hexagonal Y$_5$RuAs$_3$ (space group P6$_3$/mcm)
functional: ML-r2SCAN meta-GGA
resistivity times mean free path along worst axis: 43.6 ×10⁻¹⁶ Ω m²